Learned estimates of DFT results (not first-principles results)

Ti5Zn2Cu3Re2 in P63/mmc
functional: ML-DFT-r2SCAN
estimated E_g: 0.00 eV

Cs4SeTe in P4/mmm
functional: ML-r²SCAN+rVV10
estimated E_g: 2.04 eV

Sc14As3P3Se2 in Immm
functional: ML-DFT-r2SCAN
estimated E_g: 0.00 eV

Th14SbP6O7N7 in P3
functional: ML-r²SCAN+rVV10
estimated E_g: 0.82 eV